Estimated by a model fitted to DFT

[ML-estimated HSE06] beta-trisilicon tetranitride, pair made of a carbon dopant on a nitrogen site and a carbon dopant on a nitrogen site: binding energy E_b for Fermi energy at mid-gap (> 0 is attractive) = -0.53 eV
[surrogate r²SCAN] trigonal silicon dioxide (P3221), copper diffusing interstitially, α-quartz, neutral charge state: migration barrier = 0.09 eV
[ML-HSE06] C (Fd-3m), Be on C's site next to interstitial Cl (remark: shallow levels aren't counted): (+1/0) defect level above the top of the valence band = 1.27 eV
[ML-HSE06] zinc-blende InP (F-43m), Re on In's site next to Se on P's site: binding energy E_b for Re_In (q = +1) + Se_P (q = +1) ⇌ (Re_In–Se_P) (q = +2) (> 0 is attractive) = -0.26 eV
[ML-predicted HSE06] β-gallia (C2/m), pair made of a beryllium dopant on a gallium site and a scandium dopant on a gallium site (remark: shallow levels aren't counted): (+1/0) defect level above the top of the valence band = 0.61 eV
[ML-HSE06] orthorhombic disilicon dinitride oxide (Cmc21), pair made of an arsenic dopant on a silicon site and the nitrogen self-interstitial: binding energy E_b for Fermi energy at mid-gap (> 0 is attractive) = 1.6 eV
[ML-estimated HSE06] wurtzite gallium(III) nitride, pair made of a lanthanum dopant on a gallium site and a sulfur dopant on a nitrogen site: binding energy E_b for La_Ga (q = 0) + S_N (q = +1) ⇌ (La_Ga–S_N) (q = +1) (> 0 is attractive) = -0.11 eV
[ML-predicted HSE06] rutile titania (P42/mnm), pair made of antisite oxygen on the titanium sublattice and a manganese interstitial: binding energy E_b for O_Ti (q = -3) + Mn_i (q = 0) ⇌ (O_Ti–Mn_i) (q = -3) (> 0 is attractive) = 1.7 eV
[ML-estimated HSE06] zinc-blende gallium(III) phosphide, pair made of an indium dopant on a gallium site and a nitrogen dopant on a phosphorus site: binding energy E_b for neutral defects (> 0 is attractive) = 0.25 eV
[ML-estimated HSE06] monoclinic zirconium oxide (P21/c), pair made of an iron dopant on a zirconium site and a chromium interstitial: binding energy E_b for Fe_Zr (q = -2) + Cr_i (q = +1) ⇌ (Fe_Zr–Cr_i) (q = -1) (> 0 is attractive) = 1.31 eV
[ML-predicted HSE06] CuAu-I ordered In0.5Ga0.5As, pair made of a titanium dopant on a gallium site and a zinc dopant on a gallium site, compositionally ordered alloy: binding energy E_b for neutral defects (> 0 is attractive) = 0.91 eV
[estimated HSE06] corundum (aluminium oxide), pair made of a carbon dopant on an aluminum site and a nickel dopant on an aluminum site: binding energy E_b for C_Al (q = -2) + Ni_Al (q = -1) ⇌ (C_Al–Ni_Al) (q = -3) (> 0 is attractive) = 0.55 eV
[ML-estimated HSE06] 4H-carborundum, pair made of a gold dopant on a silicon site and a vanadium dopant on a silicon site: binding energy E_b for Au_Si (q = -2) + vanadium_Si (q = -1) ⇌ (Au_Si–vanadium_Si) (q = -3) (> 0 is attractive) = -0.11 eV
[ML-HSE06] 2H-MoS2 (P63/mmc), Si on S's site next to interstitial Cl: binding energy E_b for Fermi energy at mid-gap (> 0 is attractive) = 1.44 eV
[estimated HSE06] diamond cubic elemental silicon, pair made of fluorine on a lattice site and an iron interstitial: binding energy E_b for neutral defects (> 0 is attractive) = 1.62 eV
[ML-estimated HSE06] o-hafnium dioxide (Pca21), hafnium divacancy (remark: shallow levels aren't counted): (-4/-8) defect level above the top of the valence band = 2.57 eV
[ML-HSE06] wurtzite zinc(II) oxide, pair made of a carbon dopant on an oxygen site and a sulfur dopant on an oxygen site (remark: shallow levels aren't counted): (+1/0) defect level above the top of the valence band = 1.02 eV
[ML-HSE06] cubic gallium(III) antimonide, pair made of a carbon dopant on an antimony site and an indium dopant on a gallium site: binding energy E_b for neutral defects (> 0 is attractive) = 0.18 eV
[estimated HSE06] bixbyite indium sesquioxide (Ia-3), pair made of a carbon dopant on an oxygen site and a sulfur dopant on an oxygen site: binding energy E_b for C_O (q = +6) + S_O (q = +2) ⇌ (C_O–S_O) (q = +8) (> 0 is attractive) = -2.28 eV
[ML-estimated HSE06] wurtzite aluminium nitride (P63mc), pair made of a tin dopant on an aluminum site and a vacancy on the nitrogen sublattice (remark: shallow levels aren't counted): (+1/0) defect level above the top of the valence band = 3.33 eV
[ML-estimated HSE06] rutile germanium oxide, pair made of a sodium dopant on a germanium site and a vacancy on the germanium sublattice: binding energy E_b for Na_Ge (q = 0) + V_Ge (q = 0) ⇌ (Na_Ge–V_Ge) (q = 0) (> 0 is attractive) = 2.55 eV
[estimated HSE06] zinc-blende ZnS, pair made of a fluorine dopant on a sulfur site and a nickel interstitial: binding energy E_b for F_S (q = -1) + Ni_i (q = 0) ⇌ (F_S–Ni_i) (q = -1) (> 0 is attractive) = 0.76 eV
[estimated HSE06] ZB gallium(III) arsenide, pair made of a calcium dopant on a gallium site and a chlorine interstitial: binding energy E_b for neutral defects (> 0 is attractive) = 1.46 eV
[ML-estimated r²SCAN] cubic germanium (Fd-3m), tantalum diffusing interstitially, diamond-cubic, neutral charge state: migration barrier = 1.78 eV